Estimated by a model fitted to DFT

Calculations on CdCl$_2$(0001) on Bi$_2$O$_2$Se(101) with surrogate r²SCAN+rVV10 yield a work of separation of 0.26 J/m². With surrogate r²SCAN+rVV10, we obtain for TiAl(001) on Ag$_2$F(01$\bar{1}$1) a work of separation of 3.74 J/m². Calculations on I4/mmm Bi2O2Te(103) on Fm-3m PbTe(111) with surrogate r²SCAN+rVV10 yield a work of separation of 0.37 J/m². With surrogate r²SCAN+rVV10, we obtain for BiOBr(001) on InI(111) a work of separation of 0.25 J/m². With surrogate r²SCAN+rVV10, we obtain for CuZn(110) deposited on tugarinovite-structured WO$_2$(100) (remark: this method has passed no lab check, and failed one on pairs that react) a work of separation of 1.39 J/m². Calculations on MgPd(111) on Mg$_3$Sb$_2$(0001) with surrogate r²SCAN+rVV10 (remark: this method failed a lab check: work of separation) yield a work of separation of 2.38 J/m². Calculations on rhombohedral LaAlO$_3$(10$\bar{1}$4) on cubic CuI(110) with surrogate r²SCAN+rVV10 yield a work of separation of 0.61 J/m². Calculations on NdAlO$_3$(01$\bar{1}$2) on BiGaO$_3$(001) with surrogate r²SCAN+rVV10 yield a work of separation of 2.11 J/m². With surrogate r²SCAN+rVV10, we obtain for Y$_5$Ge$_3$(10$\bar{1}$0) on Ni$_3$Se$_2$(10$\bar{1}$1) a work of separation of 2.37 J/m². Calculations on YIr$_2$(111) on CoSi$_2$(110) with surrogate r²SCAN+rVV10 yield a work of separation of 3.78 J/m². With surrogate r²SCAN+rVV10, we obtain for ZrIr$_3$(111) on MgBr$_2$(0001) (remark: this method failed a lab check: work of separation) a work of separation of 0.46 J/m². Calculations on HfH$_2$(101) on SrAg$_5$(0001) with surrogate r²SCAN+rVV10 yield a work of separation of 1.93 J/m². With surrogate r²SCAN+rVV10, we obtain for HfMo$_2$(100) on MnAs(10$\bar{1}$0) a work of separation of 3.12 J/m². Calculations on Ho(0001) on Ta(110) with surrogate r²SCAN+rVV10 yield a work of separation of 3.41 J/m². With surrogate r²SCAN+rVV10, we obtain for P6/mmm LaCu2(0001) on P-3m1 HfSe2(0001) (remark: this method failed a lab check: work of separation) a work of separation of 1.42 J/m². With surrogate r²SCAN+rVV10, we obtain for PtSi(101) on Sr$_4$As$_2$O(101) (remark: this method failed a lab check: work of separation) a work of separation of 1.55 J/m².